Surrogate-model predictions for materials that may not exist (not first-principles results).

Calculations on Zr2CoRu (space group Fm-3m) with ML-r2SCAN yield a predicted E$_{gap}$ of 0.00 eV.
Calculations on Zr$_{24}$N$_{31}$ (space group R3) with ML-r²SCAN+rVV10 yield a shear modulus of 109 GPa.
With ML-r²SCAN+U, we obtain for Ba$_{2}$CoTiO$_{6}$ (space group C2/m) a m$_{h}$* of 3.7 m_e.
Calculations on amorphous Co$_{67}$Hf$_{20}$Fe$_{13}$ with ML-r2SCAN (remark: a learned potential made the glass; the modulus is about 15% above a fully relaxed glass's) yield a tensile modulus of 145 GPa.
Calculations on ZrTe$_{4}$ (space group I4$_{1}$/amd) with ML-r²SCAN+rVV10 yield a plasma energy of 1.40 eV.
Calculations on amorphous 62.5Ta$_{2}$O$_{5}$–29.8In$_{2}$O$_{3}$–7.7GeO$_{2}$ (mol%) with ML-r²SCAN+rVV10 (remark: a learned potential made the glass) yield a tensile modulus of 96 GPa.
With an ML model of a dielectric-dependent hybrid with spin–orbit coupling, we obtain for the β-(Al$_{x}$Ga$_{1-x}$)$_{2}$O$_{3}$ (x = 0.25)/β-(Al$_{x}$In$_{1-x}$)$_{2}$O$_{3}$ (x = 0.75) heterojunction, coherently strained to (010)-oriented β-Al$_{1.5}$Ga$_{0.5}$O$_{3}$ (remark: this method failed a lab check) a conduction band offset ΔE$_{c}$ (positive if lower in β-Al$_{0.5}$Ga$_{1.5}$O$_{3}$) of 0.21 eV.
Calculations on Bi$_{4}$CrWO$_{12}$ (space group C2) with ML-r²SCAN+U and HSE06 yield a static relative permittivity of 34.5.